A fitted model's guesses for possibly hypothetical materials (not simulated directly).

crystal  space group  functional  interband ε2 (2 eV)
CoAuSn2  P-3m1  ML-r2SCAN meta-GGA  20.8
ordered SrPd<sub>2</sub>Sb<sub>1.5</sub>P<sub>0.5</sub>  P-4m2, No. 115  ML-r2SCAN meta-GGA  7.0
MgAg2As8  C2/m  ML-r2SCAN meta-GGA  11.6
La<sub>2</sub>Au<sub>4</sub>GaSn<sub>3</sub>  P-4m2, No. 115  ML-r2SCAN meta-GGA  20.8
SmMgInGa<sub>2</sub>  I-4m2, No. 119  ML-r2SCAN meta-GGA  24.5
RhTcZnAl  P4mm, No. 99  ML-r2SCAN meta-GGA  20.9
ScCo<sub>4</sub>Al<sub>8</sub>  I4/mmm, No. 139  ML-r2SCAN meta-GGA  13.5
La<sub>8</sub>Mg  I4/mmm, No. 139  ML-r2SCAN meta-GGA  20.4
Y<sub>2</sub>Zn<sub>5</sub>In  Cmcm, No. 63  ML-r2SCAN meta-GGA  15.3
Ba<sub>8</sub>In<sub>4</sub>SnAs<sub>4</sub>Pd<sub>8</sub>  P4/nmm, No. 129  ML-r2SCAN meta-GGA  11.0
La<sub>10</sub>Sc<sub>18</sub>Co<sub>3</sub>Ru<sub>6</sub>Pt<sub>15</sub>  I4/mmm, No. 139  ML-r2SCAN meta-GGA  19.2
Sr2Au3Al4Ge  P-4m2  ML-r2SCAN meta-GGA  14.5
SrMgPt2Al2  P-3m1  ML-r2SCAN meta-GGA  11.3
YGa<sub>2</sub>Ge<sub>4</sub>  P2<sub>1</sub>/m, No. 11  ML-r2SCAN meta-GGA  26.9
Dy4C3Te  P63/mmc  ML-r2SCAN meta-GGA  8.7
Zr<sub>2</sub>Ru<sub>12</sub>Si<sub>7</sub>  P-6, No. 174  ML-r2SCAN meta-GGA  25.6
Zr<sub>3</sub>V<sub>2</sub>Au<sub>3</sub>  P-62m, No. 189  ML-r2SCAN meta-GGA  23.2
Zr<sub>2</sub>Ru<sub>6</sub>C  Fm-3m, No. 225  ML-r2SCAN meta-GGA  16.9
ScGa<sub>3</sub>In<sub>4</sub>  P4/mmm, No. 123  ML-r2SCAN meta-GGA  28.1
CuSnOS  P4/nmm, No. 129  ML-r²SCAN+U  1.43
Ta<sub>3</sub>CrW<sub>8</sub>  Immm, No. 71  ML-r2SCAN meta-GGA  24.2
Mo<sub>12</sub>Co<sub>17</sub>  R3m, No. 160  ML-r2SCAN meta-GGA  34.0
Ba<sub>6</sub>ZnGa<sub>2</sub>  Immm, No. 71  ML-r2SCAN meta-GGA  11.4
V<sub>2</sub>Os<sub>2</sub>H<sub>3</sub>  Pbam, No. 55  ML-r2SCAN meta-GGA  29.2